Surrogate-model predictions

Calculations on Re on Mg's site next to a vacancy of O in MgO (Fm-3m) with ML-predicted HSE06 yield a binding energy (positive if they attract) (Re_Mg(+2) + v_O(+2) → Re_Mg–v_O(+4)) of -1.63 eV.
Calculations on the Ba_{Hf}-La_{Hf} associate in monoclinic hafnium oxide with ML-predicted HSE06 (remark: shallow levels aren't counted) yield a transition level above valence band (-1/-3) of 1.86 eV.
With surrogate HSE06, we obtain for the In_{Si}-Zn_{Si} associate in diamond cubic silicon (remark: shallow levels aren't counted) a transition level above valence band (0/-1) of 0.51 eV.
With ML-HSE06, we obtain for Sn on Ge's site next to interstitial N in diamond-cubic Ge (Fd-3m) (remark: shallow levels aren't counted) a transition level above valence band (+1/0) of 0.29 eV.
With surrogate HSE06, we obtain for Ag on Al's site next to Hf on Al's site in wurtzite AlN (P63mc) a binding energy (positive if they attract) (Ag_Al(0) + Hf_Al(+1) → Ag_Al–Hf_Al(+1)) of 0.29 eV.
With ML-estimated HSE06, we obtain for Si on Zn's site next to Zr on Zn's site in wurtzite ZnO (P63mc) a binding energy (positive if they attract) (Si_Zn(+2) + Zr_Zn(+2) → Si_Zn–Zr_Zn(+4)) of -1.65 eV.
With ML-r²SCAN, we obtain for the ruthenium–vacancy pair moving on the silicon sublattice in 3C-silicon carbide (net charge +4) a migration barrier of 5.77 eV.
With ML-estimated HSE06, we obtain for the N_{O}-O_{i} associate in low quartz (silica) a binding energy (positive if they attract) (N_O(0) + O_i(0) → N_O–O_i(0)) of 2.02 eV.